Machine-learning estimates, not calculations

formula, symmetry, system, method, remark, result
polar orthorhombic HfO2, -, substitutional Sc on the Hf site immediately neighbouring F at an interstitial site, ML-HSE06, shallow levels aren't counted, 0/-1 level relative to the VBM 1.45 eV
hexagonal La2O3, -, interstitial O beside Fe on the La site, ML-predicted HSE06, shallow levels aren't counted, ε(+2/+1) − E_V 0.76 eV
rutile GeO2, P42/mnm, Li on Ge's site next to interstitial Cl, ML-estimated HSE06, shallow levels aren't counted, transition level above valence band (-1/-2) 1.84 eV
monoclinic ZrO2, -, Be on Zr's site next to interstitial O, ML-HSE06, shallow levels aren't counted, transition level for +1/0 relative to the VBM 1.09 eV